These calculated values have been blurred a little, so none is exact.

Approximate hybrid DFT (HSE06) predicts the metastable transition level below conduction band (+6/+5) for the vacancy–C complex (Va_O–C_O) in ordered Hf0.5Zr0.5O2 (Pc, alloy in an ordered configuration) (remark: the host may rearrange around C_O–v_O(+6); C_O–v_O(+6) may not be converged) to be 2.9 eV.
Modelling the Ge–Cl complex (Ge_Al–Cl_O) in corundum (Al2O3) with approximate hybrid DFT (HSE06), one finds that the metastable transition level below conduction band (+2/+1) is 3.03 eV.
Result for the vacancy–P complex (Va_Zn–P_Te) in ZnTe (remark: P_Te–v_Zn can rearrange into a lower defect), approximate hybrid DFT (HSE06) level, metastable transition level below conduction band (0/-1): about 2.2 eV.
For the H–In complex (H_i–In_Ga) in GaAs, we find the approximate hybrid DFT (HSE06) metastable transition level below conduction band (0/-1) to be 1.0 eV.
When P on Si's site next to a vacancy of Si in α-quartz SiO2 (P3221) (remark: P_Si–v_Si(-3) may not be converged) is treated with approximate hybrid DFT (HSE06), the metastable transition level below conduction band (-2/-3) is 2.72 eV.
The approximate hybrid DFT (HSE06) prediction for the metastable transition level below conduction band (+3/+2) of the Zr–S complex (Zr_Ga–S_O) in monoclinic Ga2O3 is about 2.03 eV.
Entry for the Y–Si complex (Y_Hf–Si_Hf) in polar orthorhombic HfO2 (Pca21): approximate hybrid DFT (HSE06) metastable transition level below conduction band (-1/-2) = about 0.74 eV.
Turning to the Sc–C complex (Sc_Zr–C_O) in monoclinic ZrO2 (P21/c), the approximate hybrid DFT (HSE06) metastable transition level below conduction band (-1/-2) amounts to 1.46 eV.
Going by approximate hybrid DFT (HSE06), the metastable transition level below conduction band (+1/0) for the Sn–Se complex (Sn_Ga–Se_As) in GaAs should be about 0.12 eV.
The approximate hybrid DFT (HSE06) prediction for the metastable transition level below conduction band (+3/+2) of the Ge–F complex (Ge_Si–F_C) in 4H-SiC is about 1.7 eV.
Approximate hybrid DFT (HSE06) | the vacancy–F complex (Va_Ti–F_O) in anatase TiO2 (I41/amd) (remark: the host may rearrange around F_O–v_Ti(+1); the host may rearrange around F_O–v_Ti(0)) | metastable transition level below conduction band (+1/0) | about 1.63 eV
With exchange and correlation described by approximate hybrid DFT (HSE06), the metastable transition level below conduction band (+1/0) for the Ga–F complex (Ga_Al–F_O) in α-Al2O3 is 1.0 eV.
What does approximate hybrid DFT (HSE06) give for the metastable transition level below conduction band (0/-1) of the Nb–Mg complex (Nb_Zr–Mg_Zr) in monoclinic ZrO2? 4.79 eV.
For a system consisting of interstitial O (O_i) in HfO2 (Pca21), the approximate hybrid DFT (HSE06) metastable transition level below conduction band (+1/0) is about 5.00 eV.
When the W–N complex (W_Hf–N_O) in ordered Hf0.5Zr0.5O2 (Pc, alloy in an ordered configuration) (remark: a level of N_O–W_Hf may be missing) is treated with approximate hybrid DFT (HSE06), the metastable transition level below conduction band (+3/+2) is 3.61 eV.
